Ho₃CuGeS₇ [P6₃], vacant germanium site, at the defect's most favorable μ limit by ML-r²SCAN with HSE06 band edges (remark: further charges may be stable) -> midgap formation energy 2.9 eV
RaAu₂SnS₄ [I222], antisite tin on the sulfur sublattice, at the defect's most favorable μ limit by ML-r²SCAN+rVV10 with HSE06 band edges (remark: further charges may be stable) -> midgap formation energy 2.8 eV
Y₂MgSiO₆ [P2₁/c], interstitial hydrogen by an ML model of the study of a defect (r²SCAN, against HSE06's band edges, with one trapped carrier's self-interaction removed) (remark: further charges may be stable) -> energy of formation of the defect with the Fermi energy at the gap centre, in the growth limit that favours it 2.1 eV
pyrochlore lanthanum zirconate, lanthanum interstitial, at the defect's most favorable μ limit by ML-r²SCAN with HSE06 band edges (remark: further charges may be stable) -> midgap formation energy 0.2 eV
SbB₃S₆ [P1̄], antisite boron on the sulfur sublattice, at the defect's most favorable μ limit by ML-r²SCAN+rVV10 with HSE06 band edges (remark: further charges may be stable) -> midgap formation energy 3.3 eV
Mg₃(SmTe₃)₂ [Pnnm], interstitial hydrogen, at the defect's most favorable μ limit by ML-r²SCAN with HSE06 band edges (remark: further charges may be stable) -> midgap formation energy 1.6 eV
Zn₂InPN₄ [I4̄], interstitial hydrogen, at the defect's most favorable μ limit by ML-r²SCAN with HSE06 band edges (remark: further charges may be stable) -> midgap formation energy 1.0 eV
TeSe₅ [C2], silicon dopant on a selenium site, at the defect's most favorable μ limit by ML-r²SCAN+rVV10 with HSE06 band edges (remark: further charges may be stable) -> midgap formation energy 2.0 eV
InGaO₃ [P6₃/mmc], fluorine dopant on an oxygen site, at the defect's most favorable μ limit by ML-r²SCAN with HSE06 band edges (remark: further charges may be stable) -> midgap formation energy -1.3 eV
LiBe₄P₃ [R3̄m], vacant phosphorus site, at the defect's most favorable μ limit by ML-r²SCAN+rVV10 with HSE06 band edges (remark: further charges may be stable) -> midgap formation energy 1.9 eV
Ag₂HgSiS₄ [I4̄2m], fluorine dopant on a sulfur site, at the defect's most favorable μ limit by ML-r²SCAN with HSE06 band edges (remark: further charges may be stable) -> midgap formation energy 0.7 eV
MgHg₂CdS₄ [I4̄2m], samarium dopant on a mercury site, at the defect's most favorable μ limit by ML-r²SCAN+rVV10 with HSE06 band edges (remark: further charges may be stable) -> midgap formation energy 0.7 eV